{"formula": "Au(111) on Li2O(111) (antifluorite structure)", "xc": "ML-r2SCAN+rVV10", "remark": "this method failed a lab check", "work of separation [J m⁻²]": 0.67}
{"formula": "W-ended W2B(001) covered by Mo(110)", "xc": "ML-r2SCAN+rVV10", "remark": "this method failed a lab check", "work of separation [J m⁻²]": 5.97}
{"formula": "Mo5Si3(101) covered by Pd(001)", "xc": "ML-r2SCAN+rVV10", "remark": "this method failed a lab check", "work of separation [J m⁻²]": 4.50}
{"formula": "Li(110) on Li3PO4(010) (lithiophosphate structure)", "xc": "ML-r2SCAN+rVV10", "remark": "this method failed a lab check", "work of separation [J m⁻²]": 0.51}
{"formula": "Ag(001) on NaF(001) (rock salt structure)", "xc": "ML-r2SCAN+rVV10", "remark": "this method failed a lab check", "work of separation [J m⁻²]": 0.36}
{"formula": "Sn-ended SrSnO3(010) covered by Na(110)", "xc": "ML-r2SCAN+rVV10", "remark": "this method failed a lab check", "work of separation [J m⁻²]": 1.76}
{"formula": "MgCO3(10−14) covered by Al(111)", "xc": "ML-r2SCAN+rVV10", "remark": "this method failed a lab check", "work of separation [J m⁻²]": 0.34}
{"formula": "Ni(001) on W-ended W2B(001) (CuAl2 structure)", "xc": "ML-r2SCAN+rVV10", "remark": "this method failed a lab check", "work of separation [J m⁻²]": 5.75}
{"formula": "SnO2(100) covered by Ba(110)", "xc": "ML-r2SCAN+rVV10", "remark": "this method failed a lab check", "work of separation [J m⁻²]": 2.67}
{"formula": "MgO(001) covered by Be(0001)", "xc": "ML-r2SCAN+rVV10", "remark": "this method failed a lab check", "work of separation [J m⁻²]": 0.48}
{"formula": "Au(001) on LaAlO3(11−20) (rhombohedral perovskite structure)", "xc": "ML-r2SCAN+rVV10", "remark": "this method failed a lab check", "work of separation [J m⁻²]": 0.92}
{"formula": "Ni(001) on ZrSi(210) (FeB structure)", "xc": "ML-r2SCAN+rVV10", "remark": "this method failed a lab check", "work of separation [J m⁻²]": 4.08}
{"formula": "AlN(10−10) covered by Ta(110)", "xc": "ML-r2SCAN+rVV10", "remark": "this method failed a lab check", "work of separation [J m⁻²]": 3.13}
{"formula": "Rh(001) on YTaO4(−111) (M′-fergusonite structure)", "xc": "ML-r2SCAN+rVV10", "remark": "this method failed a lab check", "work of separation [J m⁻²]": 1.39}
{"formula": "TaC(110) covered by Rh(111)", "xc": "ML-r2SCAN+rVV10", "remark": "this method failed a lab check", "work of separation [J m⁻²]": 5.14}
{"formula": "Pt2Si(101) covered by Ir(111)", "xc": "ML-r2SCAN+rVV10", "remark": "this method failed a lab check", "work of separation [J m⁻²]": 3.23}
{"formula": "TaN-ended ε-TaN-type TaN(11−21) covered by Rh(111)", "xc": "ML-r2SCAN+rVV10", "remark": "this method failed a lab check", "work of separation [J m⁻²]": 3.96}
{"formula": "BeO(10−10) covered by Sr(111)", "xc": "ML-r2SCAN+rVV10", "remark": "this method failed a lab check", "work of separation [J m⁻²]": 0.56}
{"formula": "RhSi(001) covered by Nb(110)", "xc": "ML-r2SCAN+rVV10", "remark": "this method failed a lab check", "work of separation [J m⁻²]": 4.11}
{"formula": "LaScO3(001) covered by Pt3Sn(111)", "xc": "ML-r2SCAN+rVV10", "remark": "this method failed a lab check", "work of separation [J m⁻²]": 1.28}
{"formula": "CuZn(110) on Si-ended Ti3SiC2(0001) (312 MAX structure)", "xc": "ML-r2SCAN+rVV10", "remark": "this method failed a lab check", "work of separation [J m⁻²]": 2.86}
{"formula": "InTaO4(010) covered by Rh(001)", "xc": "ML-r2SCAN+rVV10", "remark": "this method failed a lab check", "work of separation [J m⁻²]": 1.73}
{"formula": "Cu(001) on Al-ended Ti2AlC(0001) (211 MAX structure)", "xc": "ML-r2SCAN+rVV10", "remark": "this method failed a lab check", "work of separation [J m⁻²]": 3.42}
{"formula": "WO3(−101) covered by Nb(110)", "xc": "ML-r2SCAN+rVV10", "remark": "this method failed a lab check", "work of separation [J m⁻²]": 2.41}
{"formula": "Sr(111) on SiO2(101) (α-cristobalite structure)", "xc": "ML-r2SCAN+rVV10", "remark": "this method failed a lab check", "work of separation [J m⁻²]": 0.47}
{"formula": "Ni2B(101) covered by Cr(110)", "xc": "ML-r2SCAN+rVV10", "remark": "this method failed a lab check", "work of separation [J m⁻²]": 4.54}
{"formula": "Mo-ended MoC(0001) covered by Al3Sc(111)", "xc": "ML-r2SCAN+rVV10", "remark": "this method failed a lab check", "work of separation [J m⁻²]": 3.83}
{"formula": "NaF(001) covered by Au(111)", "xc": "ML-r2SCAN+rVV10", "remark": "this method failed a lab check", "work of separation [J m⁻²]": 0.40}
{"formula": "Ti-ended Ti2SC(0001) covered by Mo(110)", "xc": "ML-r2SCAN+rVV10", "remark": "this method failed a lab check", "work of separation [J m⁻²]": 4.74}
{"formula": "B-ended HfB2(0001) covered by Cu(111)", "xc": "ML-r2SCAN+rVV10", "remark": "this method failed a lab check", "work of separation [J m⁻²]": 4.08}
{"formula": "Tl(0001) on TiSi2(111) (C49 structure)", "xc": "ML-r2SCAN+rVV10", "remark": "this method failed a lab check", "work of separation [J m⁻²]": 1.04}
{"formula": "Zr-ended SrZrO3(101) covered by RuAl(110)", "xc": "ML-r2SCAN+rVV10", "remark": "this method failed a lab check", "work of separation [J m⁻²]": 1.59}